Formula  Functional  Remark  Static dielectric constant
amorphous Si$_{0.74}$B$_{0.26}$O$_{1.733}$N$_{0.091}$  ML-r²SCAN  a learned potential made the glass  3.8
amorphous (SnO$_{2}$)$_{0.732}$(Al$_{2}$O$_{3}$)$_{0.093}$(WO$_{3}$)$_{0.175}$  ML-r²SCAN  a learned potential made the glass  13